Ca2Ge7Mg2Sc5 in Pnma was studied in ML-r2SCAN, where its predicted VBM–CBM gap equals 0.00 eV.
Within ML-r²SCAN+rVV10, a-Si0.57Al0.19Mg0.16Zr0.08O1.31N0.29 (remark: a learned potential made the glass) is found to have a Young's modulus E of 115 GPa.
a-SiO2-ZnO-HfO2-La2O3 (molar ratio 38:28.3:25:8.7) was studied in ML-r²SCAN with HSE06's shift (remark: a learned potential made the glass; this method failed a lab check), where its predicted Tauc-plot optical bandgap equals 5.48 eV.
K2O(111)/P2O5(100) was studied in ML-r²SCAN+rVV10 (remark: this method failed a lab check), where its work of interfacial separation equals 0.29 J/m².